Estimates, from a fitted model

For each compound: ML-estimated zero-frequency dielectric constant; ML-estimated energy gap [eV]
Ag2SrO2, 14.1 2.78
Nd3GdSr4O10, 21.4 4.91
CuAlGeHO5 (P21/c, monoclinic), 8.0 3.43
AuLaCaO4, 15.2 2.39
NdZrAsO6, 16.9 4.83
Na1.75V4CaAg0.25O12, 8.4 2.40
Ca4SbPO, 21.2 1.61
LuCaH5, 14.8 2.71
Ta2Zr2O9, 29.9 4.55
Ba2RhNO6, 12.2 1.69
MoZnN2, 22.1 1.22
Ba2Mg0.9Zn0.1WO6, 18.7 3.64
TaLaCa2O6, 28.7 4.66
Sr2Nb4As2Cu3O20, 16.1 2.47
Ba2O3, 17.4 3.51
InLuO3, 11.9 3.65
Na0.75Co0.75Fe0.25O2, 11.2 1.14
Rh0.67Se1.7O0.3, 17.7 0.75
FeCrSr3O6, 13.4 1.76
SrSe2H2O8, 7.7 4.86
ZnTi2B2O8, 14.4 3.66
MnCsHIO8, 6.6 1.95
Li5IrCl3O12, 6.2 2.54
CaMnPO5, 11.2 2.25